Estimates for ideal, clean interfaces

P63/mmc Ti3SiC2(0001)/Pmmn Cu3Ge(001) / ML-predicted r²SCAN+rVV10 / separation work 4.01 J/m2
Pb(111) on WO2(100) / ML-predicted r²SCAN+rVV10 (remark: this method has passed no lab check, and failed one on pairs that react) / ideal work of separation (W_sep) 0.8 J/m2
I4/mmm TiAl3(001)/R-3m Sb(0001) / ML-predicted r²SCAN+rVV10 / separation work 1.58 J/m2
Na(110) on Ti2N(110) / ML-predicted r²SCAN+rVV10 (remark: this method has passed no lab check, and failed one on pairs that react) / ideal work of separation (W_sep) 1.16 J/m2
Pt(111) on TaSi2(0001) (C40 structure) / ML-predicted r²SCAN+rVV10 (remark: this method has passed no lab check, and failed one on pairs that react) / ideal work of separation (W_sep) 4.52 J/m2
CoAl(110) on NbSi2(0001) (C40 structure) / ML-predicted r²SCAN+rVV10 (remark: this method has passed no lab check, and failed one on pairs that react) / ideal work of separation (W_sep) 4.06 J/m2
Fd-3m HfW2(111)/Pnma CoB(001) / ML-predicted r²SCAN+rVV10 / separation work 6.05 J/m2
P4/mbm Nb3Si2(100)/Pnma TiSi(001) / ML-predicted r²SCAN+rVV10 / separation work 5.21 J/m2
R32 Ni3Se2(11-20)/Pm-3m CsCl(110) / ML-predicted r²SCAN+rVV10 (remark: this method failed a lab check: work of separation) / separation work 0.96 J/m2
Fm-3m Au(111) on P4/mmm MnPt(110) / ML-predicted r²SCAN+rVV10 / separation work 2.92 J/m2
P42/mnm FeF2(101) on P212121 BaSiO3(001) / ML-predicted r²SCAN+rVV10 / separation work 1.01 J/m2
Cmcm YSi(010)/P6/mmm AlB2(0001) / ML-predicted r²SCAN+rVV10 / separation work 2.66 J/m2
Pm-3m YZn(100)/Fm-3m ScSe(100) / ML-predicted r²SCAN+rVV10 / separation work 1.56 J/m2
I-4 ZnGa2Te4(100)/I-42d CdSnAs2(100) / ML-predicted r²SCAN+rVV10 / separation work 1.14 J/m2
P4/mmm MnPt(001)/Pm-3m ScPt3(100) / ML-predicted r²SCAN+rVV10 / separation work 5.35 J/m2
Bi(0001) on NbC(001) / ML-predicted r²SCAN+rVV10 (remark: this method has passed no lab check, and failed one on pairs that react) / ideal work of separation (W_sep) 0.72 J/m2
Pm-3m LaZn(110)/Pm-3m TbMg(110) / ML-predicted r²SCAN+rVV10 / separation work 2.03 J/m2
Fd-3m MgCu2(111)/P6/mmm TaB2(0001) / ML-predicted r²SCAN+rVV10 / separation work 4.02 J/m2
Im-3m Na(110)/Fd-3m Ge(100) / ML-predicted r²SCAN+rVV10 (remark: this method failed a lab check: work of separation) / separation work 1.66 J/m2
Pm-3m CoGa(110)/P63mc GaN(11-20) / ML-predicted r²SCAN+rVV10 (remark: this method failed a lab check: work of separation) / separation work 1.55 J/m2
P63mc AlN(0001)A/P-3m1 MgI2(0001) / ML-predicted r²SCAN+rVV10 / separation work 0.27 J/m2
Al(001) on TaN-terminated ε-TaN-structured TaN(0001) / ML-predicted r²SCAN+rVV10 (remark: this method has passed no lab check, and failed one on pairs that react) / ideal work of separation (W_sep) 2.3 J/m2
Pm-3m CoGa(110) on Pm-3m YZn(110) / ML-predicted r²SCAN+rVV10 / separation work 2.91 J/m2
Li(110) on diamond-structured C(111) / ML-predicted r²SCAN+rVV10 (remark: this method failed its lab check) / ideal work of separation (W_sep) 1.45 J/m2